## Zr5Si3C (#193), pair of Si_Zr and Zr_Si antisite defects, charge: 0
ML-r²SCAN results
formation energy of a close antisite pair: 4.55 eV

## ordered In0.125Al0.875N (#8), pair of Al_In and In_Al antisite defects, charge: 0
ML-r²SCAN results
formation energy of a close antisite pair: -0.62 eV